# Properties predicted by machine learning for materials that may not exist

When orthorhombic Sr₂Sn(100) grown on cubic CoAl₂O₄(111) is calculated with ML-r2SCAN+rVV10 (remark: this method failed a lab check), the work of separation is 2.13 J/m².
We ran ML-r2SCAN+rVV10 on orthorhombic SrSnO₃(001) grown on tetragonal MgGeP₂(110) (remark: this method failed a lab check) and found that its work of separation is 1.79 J/m².
When P-3m1 SnSe2(0001) on I-4 Ni3P(101) is calculated with ML-r2SCAN+rVV10 (remark: this method failed a lab check), the work of separation is 1.59 J/m².
When Im-3m Nb(110) on Pm-3m BaSnO3(110) is calculated with ML-r2SCAN+rVV10 (remark: this method failed a lab check), the work of separation is 3.28 J/m².